Estimates for ideal, clean interfaces

formula & method & work of separation W$_{sep}$ [J/m2] \\
\hline
P63/mmc Mg(10-11) on R-3m Ti5Al2C3(0001) & surrogate r²SCAN+rVV10 & 2.61 \\